Estimates for ideal, clean interfaces

With ML-r²SCAN+rVV10, we obtain for cubic TmAu(111) on tetragonal tin dioxide (101) (remark: this method failed a lab check: work of separation) an interface separation energy of 3.72 J/m2.

Calculations on orthorhombic Cu3Sn(021) on kagome CoSn(10-10) with ML-r²SCAN+rVV10 yield an interface separation energy of 2.7 J/m2.

With ML-r²SCAN+rVV10, we obtain for rhombohedral Bi2GeTe4(0001) on cubic sodium fluoride (100) an interface separation energy of 0.2 J/m2.

Calculations on hexagonal cobalt(0001) on cubic ZrMo2(111) with ML-r²SCAN+rVV10 yield an interface separation energy of 4.76 J/m2.

With ML-r²SCAN+rVV10, we obtain for P4/mmm FePt(001) on Fm-3m RbF(100) (remark: this method failed a lab check: work of separation) an interface separation energy of 0.22 J/m2.

Calculations on tetragonal tungsten disilicide (110) on tetragonal iron trigallide (111) with ML-r²SCAN+rVV10 (remark: this method failed a lab check: work of separation) yield an interface separation energy of 2.63 J/m2.

Calculations on cubic BaMoO3(100) on cubic lanthanum dihydride (111) with ML-r²SCAN+rVV10 yield an interface separation energy of 2.1 J/m2.

Calculations on tetragonal molybdenum disilicide (001) on cubic cesium chloride (100) with ML-r²SCAN+rVV10 (remark: this method failed a lab check: work of separation) yield an interface separation energy of 0.49 J/m2.